# Values estimated by a neural network for real and hypothetical materials (not calculations)

ML-r2SCAN+rVV10 shifted to the HSE06 gap run on Ta2Ge3S4O23 [#72] finished: ideal solar conversion efficiency of a 0.5 micron thick PV cell without phonon-assisted absorption = 0 %
ML-r2SCAN+SOC run on BaLi2TiGe2WO11 [#2] finished: CB spin splitting = 0 meV
ML-r2SCAN run on Ca3Zr3IrTe2 [#189] finished: Fermi-level density of states = 0.60 per eV per atom
ML-r2SCAN+rVV10 run on PuBr3-type DyCl3(021) deposited on rhombohedral CuFeO2(01-12) finished: shortest film–substrate distance = 2.4 Å
ML-r2SCAN+SOC run on Rb2Li2MgHgCl8 [#15] finished: linear spin-splitting coefficient of the conduction band = 0.000 eV Å
ML-r2SCAN run on La3Zn3SbTi2O14 [P321] finished: effective mass of conduction electrons within the a–b plane = 2.8 mₑ
ML-r2SCAN run on CdGa4P4Se [#160] finished: zero-point energy (ZPE) = 41 meV per atom
ML-r2SCAN+rVV10 run on Ba8F4N16O2 [#14] finished: n-type DOS effective mass = 3 mₑ